These calculated values have been blurred a little, so none is exact

When the Ti-on-Hf substitution in the first coordination shell of C substituting for O in polar orthorhombic HfO2 is calculated with approximate HSE06, the energy released by the reaction C_O(-2) + Ti_Hf(0) → C_O–Ti_Hf(-2) is 0.98 eV.